A fitted model's guesses for known or invented materials

When the Si–Mn antisite pair in glaucochroite (CaMnSiO₄) (charge: 0) is calculated with ML-DFT-r2SCAN, the site-exchange energy for two neighboring atoms is 3.00 eV. When Pd(111) on HfC(001) (rock salt structure) is calculated with ML-r2SCAN+rVV10 (remark: this method failed a lab check), the separation work is 3.27 J/m^2. We ran ML-r2SCAN with HSE06's shift on amorphous Se₅₈S₂₇Si₁₅ (remark: a learned potential made the glass; this method failed a lab check) and found that its estimated optical band gap (Tauc) is 1.79 eV. We ran ML-DFT-r2SCAN on a neutral O vacancy in olivine Mg₂GeO₄ (under oxygen-rich conditions) and found that its formation energy is 4.25 eV. When amorphous SiO₂-La₂O₃-Al₂O₃ (molar ratio 80.2:12.6:7.2) is calculated with an ML model of a learned potential, the volumetric mass density is 3.18 g/cm3. We ran ML-r2SCAN+rVV10 with HSE06 band edges on interstitial Al in CaAl₂Cd₈Te₆Se₆ [Aea2] (optimal growth conditions for forming the defect) (remark: further charges may be stable) and found that its formation energy ΔE_f with the Fermi level at the center of the bandgap is 1.69 eV. We ran ML-DFT-r2SCAN on GeWO₅ [P2₁/c] and found that its total (electronic + ionic) dielectric constant is 24.1. When an amorphous SiO₂/HfO₂ stack with an oxide layer whose cations are 50% germanium and 50% zirconium is calculated with ML-DFT-r2SCAN (remark: a learned potential made the glass; this method failed a lab check; the HfO2 is largely crystalline), the V_t shift is -0.083 V. We ran ML-DFT-r2SCAN on amorphous Se₅₁Ge₃₀Si₁₉ (remark: a learned potential made the glass) and found that its static k value is 12.7. We ran ML-r2SCAN with HSE06 band edges on YNi on ZnS(001) (remark: this method failed a lab check) and found that its Schottky barrier height for electrons is 0.84 eV. When the hafnium zinc lead oxide Hf₂Zn₂PbO₇ [R3̄c] is calculated with ML-DFT-r2SCAN, the enthalpy of formation is -2.57 eV/atom. We ran ML-DFT-r2SCAN on GdHS [P6₃mc] and found that its electron band mass is 0.79 m0. When the junction between In₀.₅Ga₀.₅As₀.₂₅P₀.₇₅ and InAs₀.₂₅P₀.₇₅ on InP(001) is calculated with ML-HSE06+SOC (remark: this method failed a lab check), the valence-band edge of the first layer above that of the second layer is 0.09 eV. We ran ML-r2SCAN+rVV10 on the barium indium telluride Ba₂In₂Te₃ [R3̄m] and found that its G is 14.7 GPa. We ran ML-r2SCAN+rVV10 on ordered K₂Se₀.₈S₀.₂ [I4/m] and found that its electron band mass is 0.36 m0. We ran ML-r2SCAN+rVV10 with HSE06 band edges on an I vacancy in rubidium niobium iodide Rb₂NbI₆ [C2/m] (remark: further charges may be stable) and found that its ε(1+/0) − E_v is 0.82 eV.